# Output of a DFT surrogate for possibly hypothetical materials (not calculations)

We ran ML-DFT-r2SCAN on Ba-doped Al at 650 K and found that its intergranular segregation free energy is -2.2 eV. When the (010) surface of Al3Ag5Ru2F24 in P1 is calculated with ML-DFT-r2SCAN, the IP is 7.6 eV. When the (113) surface of HfPdSi in P21/m is calculated with ML-DFT-r2SCAN, the γ_surf is 2.0 J/m^2. We ran ML-DFT-r2SCAN on the (11-23) Co3 Mn1 surface in R-3m, no. 166 and found that its workfunction is 4.6 eV. We ran ML-DFT-r2SCAN on ZrB2/SiGe(110) and found that its specific interface energy γ_i is 1.7 J/m^2. We ran ML-r²SCAN+rVV10 on amorphous Y0.87Sc0.13O1.25N0.17 (remark: a learned potential made the glass) and found that its E_form is -3.5 eV atom⁻¹. When S3 Si1 Y4 in Pmn21, no. 31 is calculated with ML-DFT-r2SCAN, the ω_p is 3.8 eV. When the (10-10) surface of NbCrSi in P-62m is calculated with ML-RPBE, the RPBE ΔE_ads(*H) is -0.8 eV. When Rb1 Ru1 S6 W1 in Imma, no. 74 is calculated with ML-DFT-r2SCAN, the m_e* is 1.7 m0. When In0.125Al0.875As0.5625Sb0.4375/In0.5Al0.5As on GaSb(110) is calculated with ML-HSE06 + SOC (remark: this method failed a lab check), the VBO (first layer relative to the second layer) is 0.2 eV. We ran ML-r²SCAN+rVV10 on Pm-3m ScPt3(100) on P63mc GaN(10-10) (remark: this method failed a lab check) and found that its work of separation per unit area is 2.8 J/m^2. When PrHg(110) (Pm-3m)/CsO(011) (Immm) is calculated with ML-r²SCAN+rVV10 with HSE06 band edges (remark: this method failed a lab check; 4f levels left out), the n-type SBH is 2.0 eV. When Ge2 Ni1 Rh1 Y1 in P4/nmm, no. 129 is calculated with ML-DFT-r2SCAN, the formation enthalpy is -0.8 eV atom⁻¹. When a film of ScAl3N4(010) (Cm) [wurtzite (11-20)] on AlSb(110) (F-43m) is calculated with ML-r²SCAN+rVV10 (remark: this method failed a lab check), the work of separation per unit area is 1.0 J/m^2. We ran ML-DFT-HSE06 on C-type Pr2O3 and found that its hole mass is 5 m0. We ran ML-DFT-r2SCAN on Ga1 Rh1 Th1 in Pnma, no. 62 and found that its ħω_p (r²SCAN) is 3.2 eV. We ran ML-r²SCAN+rVV10 on Ag1 Ba1 Bi1 Ca1 in F-43m, no. 216 and found that its shear modulus μ is 19 GPa. When Mn25 Ni1 Se24 in Immm, no. 71 is calculated with ML-DFT-HSE06, the estimated bandgap energy is 0.9 eV. When MnNb4O12 in P1 is calculated with ML-r²SCAN+U, the m_e* is 5 m0. When Ag1 Cs1 Np1 S3 in Cmcm, no. 63 is calculated with ML-DFT-r2SCAN, the hole mass is 2.7 m0. We ran ML-DFT-r2SCAN on Bi3 Rh1 in Im-3, no. 204 and found that its formation enthalpy is -0.2 eV atom⁻¹. We ran ML-DFT-HSE06 on B6 Ca1 Cr1 K2 P12 Re2 in Cm, no. 8 and found that its estimated bandgap energy is 0.9 eV. When Ir and Sc on each other's sites in Sc3IrO6 in R-3 (charge: 0) is calculated with ML-DFT-r2SCAN, the E_f (close antisite pair) is 2.1 eV. When Ac1 Mn17 N3 Ni47 in I4/mmm, no. 139 is calculated with ML-DFT-r2SCAN, the shear modulus μ is 88 GPa. We ran ML-DFT-HSE06 on amorphous S75Sc25 oxynitride with 26% N (remark: a learned potential made the glass) and found that its estimated E_g including tail states is 4.1 eV. When amorphous Si62La38 oxide is calculated with ML-DFT-r2SCAN (remark: a learned potential made the glass), the estimated E_g including tail states is 4.6 eV. We ran ML-DFT-r2SCAN on the (010) surface of Li8As2Te in Immm and found that its γ_surf is 0.5 J/m^2. We ran ML-r²SCAN with HSE06's shift on amorphous SiO2-BaO-La2O3-B2O3 (molar ratio 51.2:29.8:10.7:8.3) (remark: a learned potential made the glass; this method failed a lab check) and found that its estimated band gap energy by the Tauc method is 6.2 eV. When Mn1 O3 Sn1 in P4/mmm, no. 123 is calculated with ML-r²SCAN+U and HSE06, the static ε_r is 16. When ordered Mg0.5Cd0.5BeTe2 in I-42m, no. 121 is calculated with ML-HSE06+D3, the formation enthalpy is -0.6 eV atom⁻¹. We ran ML-r²SCAN with hybrid band edges on a-Si0.7Sr0.3O1.7 deposited on 3C-SiC (remark: a learned potential made the glass; this method failed a lab check) and found that its CBO (insulator relative to the semiconductor) is 3.4 eV. We ran ML-DFT-r2SCAN on a dilute Sc dopant in face-centered cubic Ag and found that its heat of solution with respect to the pure elemental solute is -0.5 eV.